Estimates, from a fitted model

Columns: ML-estimated melting temperature T_m [kelvin]; ML-estimated bulk modulus [gigapascals]; ML-estimated Debye temperature [K]
Sn2Cu2GeSeS6 is 987, 41.4, 260
SnCl4 [I41/amd, #141] is 304, 8.6, 140
Au2S3 is 761, 30.5, 160
AlMg is 885, 52, 410
KAsCO is 672, 16.3, 200
Os2InGd6 is 1363, 63, 190
AlH9C3 is 304, 8.4, 330
PdRb2I4 is 709, 10.0, 110
Ni7C3 [Pbca, #61] is 1304, 207, 430
PbCuTi is 1191, 87, 250
Mo6P31 is 1342, 115, 520
CrY2O6 is 1758, 132, 440
HoSb2 [P6/mmm, #191] is 1575, 63, 220
Ge0.93Sn0.07 is 900, 71, 340